Estimates, from a fitted model

For each compound: ML-estimated forbidden gap [electronvolts]; ML-estimated static dielectric constant
Ca2SbN3, 2.28 15.8
SmP2IO9, 4.62 9.7
Lu3Cl0.9Br0.1O4, 5.85 11.5
CsTbSe2, 2.93 11.1
Cs2Hg3Ge2S8, 2.80 11.5
Ba0.15Sr0.85Mg2As2, 1.66 13.3
SrGdCsSe3, 3.18 11.5
Cd4BaS5, 2.47 11.7